Surrogate-model predictions

surrogate HSE06 run on monoclinic HfO2 (P21/c), Y occupying one Hf site and P substituting for Hf side by side finished: Fermi-level-dependent binding energy at mid-gap = 0.61 eV
surrogate HSE06 run on wurtzite GaN, Ag on Ga's site next to P on N's site (remark: shallow levels aren't counted) finished: ε(+2/0) − E_V = 0.61 eV